Crystal & Symmetry & System & Functional & Remark & EA [eV] \\
\hline
orthorhombic MgTe₂O₅ (010) surface & Pbcn, No. 60 & from the bulk band edges & ML-r²SCAN & - & 3.44 \\
hexagonal La₃GaVS₇ (112̄0) surface & P6₃, No. 173 & from the bulk band edges & ML-r²SCAN & - & 1.87 \\
cubic lithium borofluoride (100) surface & P2₁3, No. 198 & from the bulk band edges & ML-r²SCAN & - & 1.34 \\
Zr2SeS3 & P21 & (011) surface, from the bulk band edges & ML-r²SCAN & - & 5.21 \\
tetragonal AlGaAs₂ (100) surface & P4̄m2, No. 115 & from the bulk band edges & ML-r²SCAN+rVV10 & - & 3.85 \\
triclinic copper(II) niobate (011) surface & P1̄, No. 2 & from the bulk band edges & ML-r²SCAN & - & 5.54 \\
monoclinic Ba₂MnO₃ (101̄) surface & C2/c, No. 15 & from the bulk band edges & ML-HSE & - & -0.30 \\
tetragonal AgGaSnO₄ (112) surface & I4̄, No. 82 & from the bulk band edges & ML-r²SCAN & - & 5.98 \\
tetragonal Pb₂(SeO₃)₂(SeO₄) & P4/n, No. 85 & (100) facet, from the bulk band edges & ML-r²SCAN & - & 4.11 \\
MgAs2O6 & P-31m & (10-10) surface, from the bulk band edges & ML-r²SCAN & - & 4.70 \\
monoclinic Ba₃Sr₂C₁₀Se₁₀N₁₀ (001) surface & C2/c, No. 15 & from the bulk band edges & ML-r²SCAN & - & 2.63 \\
monoclinic Cd₂Zn₂Te₃S (301̄) surface & C2, No. 5 & from the bulk band edges & ML-r²SCAN+rVV10 & - & 4.16 \\
BaPdTeO6 & P-1 & (112) surface, from the bulk band edges & ML-r²SCAN & - & 4.74 \\
rhombohedral Ca₃Nb₂O₈ (0001) surface & R3̄m, No. 166 & from the bulk band edges & ML-r²SCAN & - & 0.00 \\
monoclinic Y₂Bi₂O₇ (101̄) surface & P2₁, No. 4 & from the bulk band edges & ML-HSE & - & 3.65 \\
pyrite-type osmium diselenide (210) surface & - & from the bulk band edges & ML-HSE & - & 4.79 \\
orthorhombic SrDyAuTe₂Si (011) surface & Cmcm, No. 63 & from the bulk band edges & ML-HSE & 4f levels left out & 3.85 \\
MgZn3S4 & P-43m & (100) surface, from the bulk band edges & ML-HSE & - & 2.92 \\
monoclinic LiMg₂Fe₂N₃ (010) surface & C2/c, No. 15 & from the bulk band edges & ML-r²SCAN & - & 2.58 \\
tetragonal Sc₂SbP (103) surface & I4̄2d, No. 122 & from the bulk band edges & ML-HSE & - & 3.97 \\
triclinic AgBiFe₂O₆(O₂) & P1, No. 1 & (1̄12) facet, from the bulk band edges & ML-r²SCAN & - & 5.75 \\
hexagonal Sr₃(BO₃)As (0001) surface & P6₃/mmc, No. 194 & from the bulk band edges & ML-HSE & - & 2.88 \\
trigonal SrAg₂O₂ (101̄1) surface & P3̄m1, No. 164 & from the bulk band edges & ML-r²SCAN & - & 3.01 \\
rhombohedral Na₂Sr₁₂Ag₃Cl₃₀F₂ (011̄2) surface & R3m, No. 160 & from the bulk band edges & ML-HSE & - & 5.66 \\
triclinic CdP₄O₁₁ (010) surface & P1̄, No. 2 & from the bulk band edges & ML-HSE & - & 4.25 \\
monoclinic InAlTe₃ (010) surface & Cc, No. 9 & from the bulk band edges & ML-HSE & - & 3.94 \\
tetragonal MgTiN₂ (103) surface & I4₁/amd, No. 141 & from the bulk band edges & ML-HSE & - & 3.59 \\
hexagonal Rb₆HgSe₄ (101̄0) surface & P6₃mc, No. 186 & from the bulk band edges & ML-r²SCAN+rVV10 & - & 1.48 \\
monoclinic RbH₂AuO₃ (011) surface & P2₁/c, No. 14 & from the bulk band edges & ML-r²SCAN & - & 2.90 \\
BaLaCuTe2Se & Cmcm & (130) surface, from the bulk band edges & ML-HSE & - & 3.04 \\
trigonal LaAlTeO₆ (0001) surface & P3̄1c, No. 163 & from the bulk band edges & ML-HSE & - & 0.05 \\
orthorhombic Ca₂ZrF₈ (001) surface & Pnma, No. 62 & from the bulk band edges & ML-r²SCAN & - & 2.49 \\